Crystal	Method	Remark	Hole barrier from the first layer into the second [eV]
β-AlGaO3/β-In0.25Ga1.75O3 heterojunction (substrate: β-Al0.25Ga1.75O3(001))	an ML model of a dielectric-dependent hybrid with spin–orbit coupling	this method failed a lab check	-0.13
β-AlIn0.25Ga0.75O3/β-Al1.5In0.25Ga0.25O3 heterojunction (substrate: β-Ga2O3(001))	an ML model of a dielectric-dependent hybrid with spin–orbit coupling	this method failed a lab check	0.16
SrTiO3/Ba0.5Pb0.5SnO3 heterojunction (substrate: KTaO3(001))	an ML model of a dielectric-dependent hybrid with spin–orbit coupling	this method failed a lab check	0.13
β-Al1.5In0.25Ga0.25O3/β-Al0.75In0.25GaO3 heterojunction (substrate: β-Al1.25In0.5Ga0.25O3(−201))	an ML model of a dielectric-dependent hybrid with spin–orbit coupling	this method failed a lab check	-0.24
β-Al0.75Ga1.25O3/β-In0.25Ga1.75O3 on β-AlGaO3(001)	an ML model of a dielectric-dependent hybrid with spin–orbit coupling	this method failed a lab check	-0.13
LaScO3/LaAl0.25Sc0.75O3 on SrSnO3(001)	an ML model of a dielectric-dependent hybrid with spin–orbit coupling	this method failed a lab check	-0.04
SrSnO3/KTa0.5Nb0.5O3 on AgTa0.75Nb0.25O3(001)	an ML model of a dielectric-dependent hybrid with spin–orbit coupling	this method failed a lab check	-0.52
Na0.5Ag0.5TaO3/SrSnO3 on KTaO3(001)	an ML model of a dielectric-dependent hybrid with spin–orbit coupling	this method failed a lab check	1.04